Surrogate-model predictions for possibly hypothetical materials (not calculations).

VCrIn2Se4S3 (R-3m) by ML-r²SCAN+rVV10 -> vibrational free energy F_vib at T = 298 K -20 meV atom⁻¹
SrCaSn (Pnma) by ML-r²SCAN -> vibrational free energy F_vib at T = 298 K -53 meV atom⁻¹
Ga3CoSe6 (Cm) by ML-r²SCAN+rVV10 -> vibrational free energy F_vib at T = 298 K -28 meV atom⁻¹
AuAl3P2Se2 (P-4m2) by ML-r²SCAN -> vibrational free energy F_vib at T = 298 K -5 meV atom⁻¹
HfGeS4 (P-6m2) by ML-r²SCAN+rVV10 -> vibrational free energy F_vib at T = 298 K -1 meV atom⁻¹
Ag3PdSc3O8 (C2/m) by ML-r²SCAN -> vibrational free energy F_vib at T = 298 K 27 meV atom⁻¹
CoVO4 (Cmcm) by ML-r²SCAN+U -> vibrational free energy F_vib at T = 298 K 67 meV atom⁻¹
SeS (P1) by ML-r²SCAN+rVV10 -> vibrational free energy F_vib at T = 298 K -29 meV atom⁻¹
Ba5TeO4 (C2) by ML-r²SCAN+rVV10 -> vibrational free energy F_vib at T = 298 K -36 meV atom⁻¹
RbCu2ICl2 (P21/m) by ML-r²SCAN+rVV10 -> vibrational free energy F_vib at T = 298 K -60 meV atom⁻¹
SrSc2S4 (Cmcm) by ML-r²SCAN+rVV10 -> vibrational free energy F_vib at T = 298 K -4 meV atom⁻¹
CuIn2O4 (Imma) by ML-r²SCAN -> vibrational free energy F_vib at T = 298 K 30 meV atom⁻¹
ordered Ba1.2Sr1.8Te2O (P-1) by ML-r²SCAN+rVV10 -> vibrational free energy F_vib at T = 298 K -49 meV atom⁻¹
MgAl2Se4 (I-42m) by ML-r²SCAN+rVV10 -> vibrational free energy F_vib at T = 298 K -10 meV atom⁻¹
HoBi2O4I (P4/mmm) by ML-r²SCAN -> vibrational free energy F_vib at T = 298 K -2 meV atom⁻¹
CrVS4 (P-6m2) by ML-r²SCAN+rVV10 -> vibrational free energy F_vib at T = 298 K 23 meV atom⁻¹
UTiPa2O10 (C2/m) by ML-r²SCAN -> vibrational free energy F_vib at T = 298 K 29 meV atom⁻¹
AlSnAsO6 (P-31c) by ML-r²SCAN -> vibrational free energy F_vib at T = 298 K 69 meV atom⁻¹
Sr3TeO6 (R3) by ML-r²SCAN+U -> vibrational free energy F_vib at T = 298 K 23 meV atom⁻¹
Sr3CePuCu3O10 (C2221) by ML-r²SCAN -> vibrational free energy F_vib at T = 298 K 14 meV atom⁻¹
Cs3VSe4 (P-43m) by ML-r²SCAN+rVV10 -> vibrational free energy F_vib at T = 298 K -70 meV atom⁻¹
NbIn5Br2Cl9O2 (R-3) by ML-r²SCAN+rVV10 -> vibrational free energy F_vib at T = 298 K -33 meV atom⁻¹
ordered Ta0.5Nb0.5CrS4 (P-6m2) by ML-r²SCAN+rVV10 -> vibrational free energy F_vib at T = 298 K 14 meV atom⁻¹
Y3Cu12SbTe11 (C2/c) by ML-r²SCAN+rVV10 -> vibrational free energy F_vib at T = 298 K -52 meV atom⁻¹